Values estimated by a neural network for possibly hypothetical materials.

We ran ML-DFT-PBEsol on AuSn₂As₃ in Cc and found that its predicted energy gap is 0.0 eV.
When Sn(SCN)F in Pnma is calculated with ML-r2SCAN+rVV10, the predicted energy gap is 3.0 eV.
We ran ML-DFT-r2SCAN on CaPt₄CuAl₂ in R-3m and found that its predicted energy gap is 0.0 eV.
We ran ML-DFT-r2SCAN on ordered In₀.₅Ga₀.₅La in P4/mmm and found that its predicted energy gap is 0.0 eV.